* amorphous Se-La-As (29 at.% La and 16 at.% As, balance Se): ML-r2SCAN with HSE06's shift (remark: a learned potential made the glass; this method failed a lab check) estimated band gap energy by the Tauc method 2.03 eV
* amorphous Co30Zn29Si23Ge18 oxide: ML-r2SCAN with HSE06's shift (remark: a learned potential made the glass; this method failed a lab check) estimated band gap energy by the Tauc method 4.10 eV
* amorphous SiBYMgON (24.5 at.% Si, 7.9 at.% B, 7.9 at.% Y, 3.5 at.% Mg, 16.3 at.% O and 39.9 at.% N): ML-r2SCAN with HSE06's shift (remark: a learned potential made the glass; this method failed a lab check) estimated band gap energy by the Tauc method 4.34 eV
* amorphous Si85Al9P6 oxide: ML-r2SCAN with HSE06's shift (remark: a learned potential made the glass; this method failed a lab check) estimated band gap energy by the Tauc method 7.57 eV
* amorphous lanthanum niobium tin bismuth oxide (La0.66Nb0.16Sn0.11Bi0.07O1.715): ML-r2SCAN with HSE06's shift (remark: a learned potential made the glass; this method failed a lab check) estimated band gap energy by the Tauc method 4.16 eV
* amorphous Ge60Sr34Si6 oxide: ML-r2SCAN with HSE06's shift (remark: a learned potential made the glass; this method failed a lab check) estimated band gap energy by the Tauc method 4.52 eV
* amorphous Si34Hf32Al21Mg13 oxide: ML-r2SCAN with HSE06's shift (remark: a learned potential made the glass; this method failed a lab check) estimated band gap energy by the Tauc method 6.03 eV
* amorphous lanthanum silicon oxide (La0.61Si0.39O1.695): ML-r2SCAN with HSE06's shift (remark: a learned potential made the glass; this method failed a lab check) estimated band gap energy by the Tauc method 5.91 eV
* amorphous aluminum silicon phosphorus oxide (Al0.56Si0.25P0.19O1.815): ML-r2SCAN with HSE06's shift (remark: a learned potential made the glass; this method failed a lab check) estimated band gap energy by the Tauc method 6.56 eV
* amorphous Te-Zr-Ti-O (cation ratio Te:Zr:Ti = 46:32:22): ML-r2SCAN with HSE06's shift (remark: a learned potential made the glass; this method failed a lab check) estimated band gap energy by the Tauc method 3.78 eV
* amorphous Ti67Si33 oxide: ML-r2SCAN with HSE06's shift (remark: a learned potential made the glass; this method failed a lab check) estimated band gap energy by the Tauc method 4.29 eV
* amorphous Ga51Zr39Ti10 oxide: ML-r2SCAN with HSE06's shift (remark: a learned potential made the glass; this method failed a lab check) estimated band gap energy by the Tauc method 4.51 eV